Estimates, from a fitted model

# ML-estimated static dielectric constant; ML-estimated formation enthalpy [eV/atom]
CdAlPtO4(OH) is 11.1, -1.67
Fe2(CrO4)3 is 10.5, -1.64
Cd0.9Zn0.1As2 is 16.9, -0.10
Eu2Ba2O5 is 20.5, -3.25
Cd3O4 is 12.2, -1.10
Ga25CoO39 is 11.6, -2.22
NbRhSeO6 is 17.6, -1.65
KNdO2 is 13.8, -2.93
Hf3GeO8 is 18.9, -3.38
Sr2ZnSn2S7 is 10.2, -1.27
SeP2N4O14 is 5.0, -0.79
Ba2PrAs0.5P0.5O6 is 17.4, -3.15
SmNbTiO6 is 33.5, -3.35
Gd2MnCo0.95Ni0.05O6 is 17.7, -2.80
Rb4Ni3F10 is 5.6, -2.64
TiTl2Br6O18 is 12.0, -0.37
Li1.91Mn3Ni1.09O8 is 12.6, -1.94
SrTi2NiO6 is 54, -2.92
MnH4PbO6 (#15) is 12.6, -1.15
NdCuReO6 is 15.1, -2.14
Fe3Ge2Bi6Se14 is 47.7, -0.33
Na3Ta0.6B0.076Sb0.4O4.115 is 11.5, -2.31
SrHf0.37Ti0.63O3 is 91, -3.55
Gd2Y16TeS26 is 16.7, -2.33
BaFe0.8Mg0.2H5 is 9.8, -0.39
Sr5Ta0.75Nb3.25O15 is 41.6, -3.24
Ce3TiSiO10 is 20.0, -3.55
PrHO is 18.0, -2.39
MnCo2(PO4)2 is 7.9, -2.17
Ba2InNb0.94Ta0.06La0.036O6.054 is 30.1, -2.96
Sr5Nb0.32Ta3.68O15 is 34.4, -3.31
NbAg9P2O12 is 11.6, -1.30